Compound	Space group	Case	Functional	Remark	Result
Hf2TeS6	C2/m, No. 12	substitutional Al on the Hf site (AlHf), Δμ at the growth limit of lowest defect ΔH_f	ML-r2SCAN+rVV10 with HSE06 band edges	further charges may be stable	energy of defect formation with the Fermi level at the gap centre 0.34 eV
film of IrGe on CdTe(110)	-	-	ML-r2SCAN	-	areal energy density of the interface 1.01 J m-2
CuGaTiSe3	Cmcm	-	ML-PBEsol	-	predicted bandgap 0.00 eV
CoRb8O6	P6_3cm, No. 185	-	ML-r2SCAN+U	-	predicted bandgap 1.10 eV
non-crystalline Si–Nb–O–N (24.8 at.% Si, 9.2 at.% Nb, 52.8 at.% O and 13.2 at.% N)	-	-	ML-r2SCAN+rVV10	a learned potential made the glass	ΔE_form -2.48 eV per atom
amorphous Ge27Si46Te27 (at.%)	-	-	ML-r2SCAN+D3	a learned potential made the glass	energy of formation per atom -0.02 eV per atom
PdRh4Y5	P4/mmm, No. 123	-	ML-r2SCAN	-	E_f -0.89 eV per atom
amorphous Si0.55Y0.3Sc0.15O1.358N0.278	-	-	ML-r2SCAN	a learned potential made the glass	energy of formation per atom -2.96 eV per atom
CuZn(110)–rock salt-type NaF(001) interface	-	-	ML-r2SCAN+rVV10	this method failed a lab check	interface separation energy 0.32 J m-2
TiMg3N2	Ia-3, No. 206	-	ML-r2SCAN	-	E_f -0.92 eV per atom
amorphous (SnO2)0.494(Y2O3)0.169(Al2O3)0.13(ZnO)0.208	-	-	ML-r2SCAN+rVV10	a learned potential made the glass	E-modulus 123 GPa
amorphous W64Si27Al6B3	-	-	ML-r2SCAN	a learned potential made the glass	ΔE_form 0.15 eV per atom
ZrCa2Te4	Pbam, No. 55	-	ML-r2SCAN	without LO-TO splitting	highest-frequency Γ mode without LO–TO splitting 214 1/cm
amorphous (Al2O3)0.626(SiO2)0.226(Sc2O3)0.113(SrO)0.035	-	-	ML-r2SCAN	a learned potential made the glass	energy of formation per atom -3.18 eV per atom
film of Na on ZnO(0001)	-	-	ML-r2SCAN	-	areal energy density of the interface -0.42 J m-2
KTa0.75Nb0.25O3/Sr0.5Ca0.5TiO3 heterostructure, strained to PbHf0.25Ti0.75O3 (001)	-	-	an ML model of a dielectric-dependent hybrid with spin–orbit coupling	this method failed a lab check	VBO (KTa0.75Nb0.25O3 − Sr0.5Ca0.5TiO3) -0.29 eV
Ag3SiP7	P2_1/m, No. 11	(001)-oriented surface, from the bulk band edges	ML-HSE06	-	E_vac − E_VBM 4.89 eV
Ti4La4BaO15	P-3, No. 147	-	ML-r2SCAN	-	bulk elastic modulus 154 GPa
SnCdCu2TeSe3	Cm, No. 8	substitutional Sb on the Sn site (SbSn)	ML-HSE06	further charges may be stable	donor level (+/0) above E_v 0.50 eV
Pt2Pd8Rh	C2/m, No. 12	-	ML-r2SCAN	-	bulk elastic modulus 198 GPa
amorphous (TiO2)0.93(Nb2O5)0.07	-	-	ML-r2SCAN+rVV10	a learned potential made the glass	mass density 4.06 g/cc
P213 ZrOS(110) on F-43m ScNiSb(110)	-	-	ML-r2SCAN+rVV10	this method failed a lab check	work of separation per unit area 1.56 J m-2
C6H14O9	C2/c, No. 15	(010)-oriented surface	ML-r2SCAN	-	E_surf 0.17 J m-2
crystalline PdZn on amorphous HfO2 with 7 O/nm² between them	-	-	ML-r2SCAN	a learned potential made the glass; this method failed a lab check	EWF 5.46 eV